Surrogate-model predictions

SiC, vacancy-mediated Fe_Si (V_Si partner) in the +1 charge state, 3C | ML-estimated HSE06 | migration barrier 5.77 eV